Properties predicted by machine learning for materials that may not exist:

With an ML model of a dielectric-dependent hybrid with spin–orbit coupling, we obtain for PbZrO3/KTa0.25Sb0.75O3 on PbHfO3(001) (remark: this method failed a lab check) a conduction-band offset (second layer minus the first layer) of -2.23 eV.
Calculations on 4H-SiC (0001̄) with a V₃Ir overlayer with ML-r2SCAN with HSE06 band edges (remark: this method failed a lab check) yield a barrier height ΦBn of 1.40 eV.
With ML-r2SCAN, we obtain for Ti₃Pd₃Au₂ (space group P4/mmm) a bulk modulus of 165 GPa.
With ML-r2SCAN with HSE06's shift, we obtain for amorphous KSiBON (22.7 at.% K, 20.8 at.% Si, 4.8 at.% B, 34.6 at.% O and 17 at.% N) (remark: a learned potential made the glass; this method failed a lab check) a predicted optical band gap (Tauc) of 4.47 eV.
With ML-HSE06 with spin–orbit coupling, we obtain for Ga₀.₁₈₇₅In₀.₈₁₂₅P/In₀.₅Al₀.₅As₀.₆₈₇₅Sb₀.₃₁₂₅, strained to InP (001) (remark: this method failed a lab check) a valence-band offset (first layer minus the second layer) of -0.57 eV.
With ML-PBEsol, we obtain for YHf₁₀ScC₆N₆ (space group R3m) a formation energy from the elements of -1.49 eV per atom.
With ML-HSE06, we obtain for the ordered Ga₀.₅In₀.₅P (110) surface (space group I4̄2d) (from the bulk band edges) an ionization energy of 5.62 eV.
Calculations on Tb₃CoPd (space group C2/m) with ML-r2SCAN yield a bulk modulus of 63 GPa.
Calculations on Y₂₅In₉Ga₆O₅ (space group R3̄m) with ML-r2SCAN yield a room-temperature resistivity of 129 μΩ-cm.
With ML-r2SCAN+rVV10, we obtain for the (10-12) surface of Na3BrCl2 (space group P-3m1) a specific surface energy of 0.30 J m⁻².
Calculations on a neutral Te vacancy in Tl3CeTe4 (space group C2/m) (Te-rich) with ML-r2SCAN+rVV10 yield a ΔEf of 1.25 eV.
Calculations on Tl₂Zr₃OF₁₂ (space group R3̄m) (at 300 kelvin) with ML-r2SCAN yield a κ_lat without phonon-isotope scattering of 0.99 W/(m·K).
Calculations on GaAl₁₄Ge (space group Cm) with ML-r2SCAN yield a plasma frequency of 8.90 eV.
With ML-r2SCAN with HSE06 band edges, we obtain for a Ta interstitial (Taᵢ) in M-fergusonite dysprosium tantalate (remark: further charges may be stable; 4f levels left out) a (0/-1) defect level above the top of the valence band of 4.70 eV.
With ML-r2SCAN+rVV10 with HSE06 band edges, we obtain for the Ag (110)/monolayer MoSi₂N₄ contact (remark: this method failed a lab check) a barrier height ΦBn of 0.03 eV.
Calculations on a neutral Se-site vacancy (VSe) in W₂MoSe₆ (space group P6₃/mcm) (Se-rich growth conditions) with ML-r2SCAN+rVV10 yield a ΔEf of 3.14 eV.
With ML-r2SCAN, we obtain for the manganese–iridium anti-site defect pair in MnIr₃ (space group C2/m) (charge: 0) an E_f (close antisite pair) of 0.20 eV.
With ML-r2SCAN, we obtain for Ge (111) with a NbRh overlayer an interface energy E_int of 0.18 J m⁻².
With ML-r2SCAN, we obtain for Sr₂SnGe₂ (space group Cmmm) a formation energy from the elements of -0.60 eV per atom.
With ML-r2SCANh, we obtain for Sr₄Sb₄Br₃ClO₈ (space group Cmcm) an ε_inf of 3.86.
Calculations on AuScOSe (space group P222₁) with ML-r2SCAN yield a hole mass of 0.88 mₑ.
With ML-r2SCAN+rVV10, we obtain for the K₂Mg₃S₆ (110) surface (space group C2/c) an ionization energy of 4.26 eV.
With an ML model of a dielectric-dependent hybrid with spin–orbit coupling, we obtain for La0.5Y0.5Sc0.25In0.75O3/Ba0.5Ca0.5ZrO3 on KTaO3(001) (remark: this method failed a lab check) a conduction-band offset (second layer minus the first layer) of -0.48 eV.
With ML-HSE06 with spin–orbit coupling, we obtain for In₀.₅Al₀.₅As₀.₇₅Sb₀.₂₅/MgTe₀.₀₆₂₅S₀.₉₃₇₅, strained to ZnTe (110) (remark: this method failed a lab check) a valence-band offset (first layer minus the second layer) of 1.59 eV.
With ML-HSE06 with spin–orbit coupling, we obtain for InP₀.₃₁₂₅As₀.₆₈₇₅/Al₀.₁₂₅In₀.₈₇₅As, strained to GaSb (001) (remark: this method failed a lab check) a valence-band offset (first layer minus the second layer) of -0.04 eV.
With ML-r2SCAN, we obtain for NiCuSn4 (space group P4/mmm) a plasma frequency of 6.32 eV.
With ML-r2SCAN, we obtain for the Fe₂Ni₃In (112̄0) surface (space group P3̄m1) a vacuum work function of 4.66 eV.
Calculations on the MoHfTl₂ (213) surface (space group I4/mmm) with ML-r2SCAN yield a vacuum work function of 3.98 eV.
With ML-r2SCAN+rVV10 with HSE06 band edges, we obtain for monolayer Bi2Te3 on Os(0001) (remark: this method failed a lab check) a barrier height ΦBn of -0.68 eV.
Calculations on Mn₇Al₃ (space group Cmmm) with ML-r2SCAN yield a modulus of elasticity in shear of 60 GPa.
With ML-r2SCAN+rVV10 with HSE06 band edges, we obtain for monolayer antimonene on AuAl2(111) (remark: this method failed a lab check) a barrier height ΦBn of 0.73 eV.
With ML-r2SCAN+rVV10, we obtain for a neutral S-site vacancy (VS) in Na₃Sc₂TiS₆ (space group C2/m) (S-rich growth conditions) a ΔEf of 4.63 eV.